| Compound | Symmetry | Functional | Remark | Result |
|---|---|---|---|---|
| WRh3 on AlAs(001) | - | ML-DFT-r2SCAN | - | specific interface energy γ_i 0.6 J m⁻² |
| Sr₂BaO₄ | #139 | ML-r²SCAN+U | - | average electron effective mass 0.7 m_e |
| ZrS(001) deposited on CaO(100) | - | ML-r²SCAN+rVV10 | this method failed a lab check | work of interfacial separation 0.5 J m⁻² |
| CuBe₃AlTe₅(112̄0) slab | #160 | ML-DFT-r2SCAN | - | ionization potential (IP) 5.0 eV |
| Cr₃Mn/Al₂O₃ gate stack | - | ML-DFT-r2SCAN | a learned potential made the glass | work per unit area to separate the interface without relaxation 2.5 J m⁻² |
| RbCd₂AcF₈ | #12 | ML-DFT-r2SCAN | - | effective hole mass 6 m_e |
| Hg₄GeS₆ | #9 | ML-r²SCAN+rVV10 | - | estimated bandgap energy 0.6 eV |
| Pbcn W2C(111) on Pnma Sr2Si(100) | - | ML-r²SCAN+rVV10 with HSE06 band edges | this method failed a lab check | n-SBH 0.1 eV |